Rough figures, taken from calculations and perturbed at random

- HfZrO4, interstitially diffusing Si with charge +4, ordered ferroelectric: approximate HSE06 activation energy for migration (along [1 0 0]) 2.59 eV
- monoclinic ZrO2, interstitial F as a nearest neighbour of substitutional Ge on the Zr site: approximate HSE06 (remark: Ge_Zr–F_i can rearrange into a lower defect; F_i can rearrange into a lower defect) binding energy when E_F lies at the conduction band's bottom 0.32 eV
- monoclinic HfO2, fluorine on the oxygen site next to scandium replacing a hafnium atom: approximate HSE06 0/-1 charge-state transition energy above the VBM 5.54 eV
- diamond, vacancy on the C sublattice with the Ge_C substitutional defect as its nearest neighbour: approximate HSE06 binding energy of the +1 complex 5.19 eV
- hexagonal La2O3 in P-3m1, 1NN complex of a vacancy left by a missing O atom with the Y_La substitutional defect: approximate HSE06 fixed-charge binding energy for Y_La(0) + v_O(0) → Y_La–v_O(0) 0.35 eV
- h-BN, Si_B-Si_B pair: approximate HSE06 (remark: Si_B–Si_B(-2) has rearranged away from the named sites) transition level above valence band (0/-2) 4.96 eV
- zinc-blende BAs, vacant As site directly beside the B monovacancy: approximate HSE06 (remark: v_As–v_B(-2) can rearrange into a lower defect; v_As–v_B can rearrange into a lower defect) energy of the -2/-3 transition above the valence band top 2.01 eV
- alpha-quartz SiO2 in P3221, F-on-O substitution and the Sn_Si substitutional defect on neighbouring sites: approximate HSE06 (remark: the host may rearrange around F_O(0)) binding energy in the neutral charge state 2.42 eV
- β-Ga2O3, C-on-O substitution and Li at a site normally held by Ga side by side: approximate HSE06 complex binding energy for total charge +2 4.44 eV
- Al2O3, La interstitial in charge state +3, θ-phase: approximate HSE06 kinetic barrier to long-range diffusion (along [0 1 0]) 1.3 eV
- wurtzite AlN, complex of Mg replacing an Al atom and an O_N substitution: approximate HSE06 neutral-state association energy 5.69 eV
- romarchite (SnO), O vacancy beside substitutional N on the O sublattice: approximate HSE06 (+1/-1) level measured from the valence band maximum 0.42 eV
- diamond cubic Si, Sn substituting for Si next to the Se-on-Si substitution: approximate HSE06 depth of the +2/+1 level below the CBM 0.94 eV
- 4H-SiC, S on C's site next to interstitial N: approximate HSE06 thermodynamic charge transition level (+1/-1) from the valence band 2.53 eV
- cubic Y2O3, 1NN complex of a single Si atom replacing Y with Si on the Y sublattice: approximate HSE06 (remark: the host may rearrange around Si_Y–Si_Y(+4)) ε(+4/+3) referenced to the valence band edge 0.71 eV
- beta-Si3N4, C on N's site next to C on Si's site: approximate HSE06 0/-1 ionization level above the VBM 1.95 eV
- 2H-MoS2, F at a S site paired with Ta substituting for Mo: approximate HSE06 binding energy (attraction positive) for F_S(+1) + Ta_Mo(-1) → F_S–Ta_Mo(0) 1.2 eV
- CaF2 in Fm-3m, complex of substitutional Na on the Ca sublattice and O substituting for F: approximate HSE06 (remark: the host may rearrange around Na_Ca–O_F(+1); the host may rearrange around O_F(+1)) binding energy of the +1 complex 1.28 eV
- zinc-blende GaAs, substitutional Te on the As sublattice beside Si on the As site: approximate HSE06 binding energy of the neutral pair 1.73 eV
- cuprite Cu2O, Cu monovacancy as a nearest neighbour of an empty O lattice site: approximate HSE06 binding energy for v_Cu(-1) + v_O(0) → v_Cu–v_O(-1) -0.33 eV
- InGaZnO4 in P2/m, -1 state of mobile interstitial N, ordered crystalline: approximate r2SCAN migration energy (along [0 1 0]) 0.99 eV
- sphalerite-type CdTe, As on Te's site next to Ga on Cd's site: approximate HSE06 binding energy (Fermi level at mid-gap) 1.01 eV
- zinc-blende ZnS, Na on Zn's site next to Na on Zn's site: approximate HSE06 binding energy with pair and constituents neutral 1.93 eV
- SiGe in F-43m, diffusing Hf interstitials in the +1 charge state, ordered zinc-blende, unpaired electrons: 3: approximate HSE06 (remark: If the spin changes on the way, to 1 unpaired electrons, the barrier in r2SCAN could be as low as 1.88 eV; If the spin changes on the way, to 1 unpaired electrons, the barrier in HSE06 could be as low as 1.95 eV) diffusion barrier (in all three dimensions) 2.17 eV
- MgO in Fm-3m, Ga_Mg-N_O complex: approximate HSE06 +1/0 thermodynamic level (from VBM) 1.14 eV
- hafnon, HfSiO4, B_Si-N_O complex: approximate HSE06 (remark: B_Si–N_O(+1) has rearranged away from the named sites) binding energy (positive if they attract) (B_Si(0) + N_O(+1) → B_Si–N_O(+1)) 3.17 eV
- wurtzite ZnO in P63mc, Cu on Zn's site next to interstitial Zn: approximate HSE06 (remark: Cu_Zn–Zn_i(+2) has rearranged away from the named sites) binding energy for Cu_Zn(0) + Zn_i(+2) → Cu_Zn–Zn_i(+2) 0.88 eV